Surrogate-model predictions

1. I41md TaP(101) on I4/mmm ZrAl3(001): ML-r2SCAN+rVV10 work of separation 2.8 J/m²
2. Ru5Si3(100) deposited on Hf(10-10): ML-r2SCAN+rVV10 work of separation 5.3 J/m²
3. HoTl(110) deposited on NdTe(100): ML-r2SCAN+rVV10 work of separation 1.2 J/m²
4. R-3m RbSmO2(10-14) on Pnma MoO3(100): ML-r2SCAN+rVV10 work of separation 1.1 J/m²